Rough figures, taken from calculations and perturbed at random

When diffusion of interstitial aluminum in orthorhombic disilicon dinitride oxide (singly positive) is calculated with approximate DFT-HSE06, the migration barrier along [0 0 1] is 1.08 eV.
We ran approximate DFT-r2SCAN on Sb migration by the interstitial mechanism in SrTiO3 (I4/mcm) (tetragonal, charge +3) (remark: At the highest saddle the closed shell isn't the lowest electronic state) and found that its migration barrier in all three dimensions is 2.33 eV.
We ran approximate DFT-HSE06 on P migration by the interstitial mechanism in HfO2 (P21/c) (monoclinic, charge +5) and found that its barrier to migration along the (1 0 0) plane is 2.21 eV.
When diffusion of interstitial boron in β-gallium(III) oxide (triply positive) is calculated with approximate DFT-r2SCAN, the migration barrier along [0 1 0] is 1.08 eV.